Predictions of a model fitted to DFT for possibly hypothetical materials.

With ML-r²SCAN, we obtain for In2Ir4Sr [#136] an interband contribution to ε2 at 5 eV of 6.2.
With ML-r²SCAN, we obtain for Pd4MnSi3 [#47] an interband contribution to ε2 at 0.5 eV of 53.
Calculations on MnSm [#221] with ML-r²SCAN (remark: 4f moments left out) yield a spin polarization ratio at the Fermi energy (absolute value) of 3 %.
With ML-r²SCAN, we obtain for NiGeSi3 [#12] a lowest plasmon energy ħω_pl of 19 eV.
Calculations on Pd4Ir3Sb2 [C2/m] with ML-r²SCAN yield a lowest plasmon energy ħω_pl of 20 eV.
With ML-r²SCAN, we obtain for NaAuS2O8 [#14] a gap to the next-higher conduction band of 0.0 eV.
With ML-r2SCAN+U, we obtain for Ta2VZnCuO8 [P-1] a saturation magnetisation μ_0M_s of 0.01 T.
With ML-r2SCAN+rVV10, we obtain for Zn4TeSe2S [I-42m] a first moment of the normalized phonon density of states of 162 cm-1.
With ML-r²SCAN, we obtain for Co5Ga4CrTa2Zr2 [#12] a characteristic Debye temperature Θ of 407 K.
Calculations on BaSm2O4 [Pnma] (at 300 K) with ML-r²SCAN yield a percent of lattice heat conduction due to interband phonon tunneling of 10.
Calculations on LaK2Br5 [#62] with ML-r2SCAN+rVV10 yield an energy separation ΔE to the next valence band of 0.00 eV.
With ML-r2SCAN+U, we obtain for MgTeO4 [#74] (300 K) a median free path ℓ of the phonons that carry heat of 59 nm.